Estimates, from a fitted model

# ML-estimated C33 [GPa]; ML-estimated highest optical phonon frequency [cm⁻¹]; ML-estimated compression modulus [gigapascals]
Be0.9Ni0.1O, 370, 990, 193
Zr3SiO8, 360, 860, 221
GeTe0.6S0.4, 35, 250, 39.0
Ba2TlF5, 62, 320, 39.9
DyNi2B2Ge, 260, 690, 166
Cu3S, 130, 330, 90
Zn4Br6O19, 42, 850, 24.8
K2Li4Be2S5, 55, 630, 34.0
La3Fe5, 100, 230, 60
CsBa4O8, 100, 820, 58
Ti0.7Al1.3, 210, 360, 106
La2Pt7, 280, 190, 165
Mn0.392Zn0.588Mg0.01Sr0.01CO3, 130, 1500, 114
LuRh2B2N, 350, 1100, 233
Nb5SiB2 (I4/mcm, tetragonal), 380, 600, 226
As7Ge3In3, 90, 280, 55